Q: What does ML-r²SCAN+rVV10 give for a fcc Ag(100)/cubic NbO(100) stack, fit 2 (remark: this method failed a lab check)?
A: The work of separation is 2.6 J/m².

Task: estimate the ML-r²SCAN+U+rVV10 result for a neutral V_Co center in CoWTeO₆ (P2₁2₁2) (Co-rich).
Answer: formation energy 4.9 eV

Task: estimate the ML-HSE06+SOC result for the Al₀.₄₃₇₅Ga₀.₅₆₂₅As₀.₆₈₇₅P₀.₃₁₂₅/Ge heterojunction, pseudomorphic on Ge(001) (remark: this method failed a lab check).
Answer: electron barrier from the first layer into the second -0.1 eV

Task: estimate the ML-r²SCAN+rVV10 result for SbAl (R3̄m).
Answer: bulk modulus 48 GPa

Q: What does an ML model of a dielectric-dependent hybrid+SOC give for the Sr₀.₅Ca₀.₅SnO₃/PbTiO₃ heterojunction, pseudomorphic on NdGaO₃(001) (remark: this method failed a lab check)?
A: The electron barrier from the first layer into the second is -0.8 eV.

Q: What does ML-r²SCAN with HSE06's shift give for glassy Ag₀.₄₅Sn₀.₀₆Ge₀.₁₈Te₀.₃₁ (remark: a learned potential made the glass; this method failed a lab check)?
A: The estimated Tauc gap is 0.7 eV.

Q: What does ML-r²SCAN give for In and Pd on each other's sites in Pd5InGa (P4/mmm) (charge: 0)?
A: The energy to exchange two nearby atoms is 1.1 eV.

Task: estimate the ML-r²SCAN+D3 result for glassy Ga₀.₁₅Ge₀.₂₃As₀.₁₇Se₀.₄₅ (remark: a learned potential made the glass).
Answer: formation energy -0.2 eV/atom

Task: estimate the ML-r²SCAN result for a-SiO₂/(Sc,Po)Ox/a-HfO₂ (Sc:Po = 75:25 in the interlayer) (remark: a learned potential made the glass; this method failed a lab check; the HfO2 is largely crystalline).
Answer: threshold shift -0.56 V

Task: estimate the ML-r²SCAN with hybrid band edges result for amorphous La2O3 on SiGe (remark: a learned potential made the glass; this method failed a lab check).
Answer: electron barrier 2.1 eV

Task: estimate the ML-r²SCAN+rVV10 result for amorphous Hf44Sc34La22 oxide (remark: a learned potential made the glass).
Answer: formation energy -3.8 eV/atom

Task: estimate the ML-r²SCAN+rVV10 with HSE06 band edges result for monolayer HfS2 on Pt3Sn(111) (remark: this method failed a lab check).
Answer: electron barrier 0.4 eV